Estimates, from a fitted model

# ML-estimated band gap energy [eV]; ML-estimated thermal conductivity [W/(m K)]; ML-estimated atomic volume [Å³]; ML-estimated energy of formation [eV/atom]; ML-estimated static dielectric constant ε_s
Sc₁.₄Ga₀.₆O₃ | 5.7, 9, 11.52, -3.46, 13.4
Cd₃FeP₃ | 0.80, 2.4, 20.4, -0.24, 20.6
Te₀.₉₆Se₀.₀₄ | 0.36, 1.4, 33.7, -0.02, 42.8
GaN₀.₉₃As₀.₀₇ | 2.6, 42, 12.03, -0.66, 10.4
La₂Zr₁.₂Ce₀.₈O₇ | 3.3, 2.6, 14.77, -3.83, 25.0
Mg₂Ge₀.₉₄Si₀.₀₆ (No. 225) | 0.70, 4.6, 21.7, -0.35, 21.7
Ag2In2Ge0.8Sn0.2S6 | 2.2, 0.77, 23.1, -0.53, 10.3
Ca₂Mn(VO₄)₂·2H₂O | 2.3, 2.0, 10.84, -2.24, 10.6